Neural-network predictions for known or invented materials (not simulated directly)

When rhombohedral Si3Ge5 (R-3c, rhombohedral) is calculated with ML-HSE06, the estimated energy band gap is 0.94 eV.

We ran ML-r2SCAN+U on BiCuCr2O8 (I-4m2) and found that its formation energy is -1.49 eV atom⁻¹.